Approximate values from a learned model for known or invented materials:

[ML-DFT (r2SCAN)] amorphous La0.53Ta0.41B0.06O1.91 (remark: a learned potential made the glass): static relative permittivity εr = 20.8
[ML-r2SCAN+rVV10] two-layer AlPSe3 (remark: this method failed a lab check): work of separation W_sep = 0.251 J/m²
[ML-DFT (r2SCAN)] In [I4/mmm], dilute Cu solute: impurity solution energy relative to its pure element = 0.77 eV
[ML-DFT (r2SCAN)] IrSiO4 [Pmma, no. 51]: estimated E_gap = 0.00 eV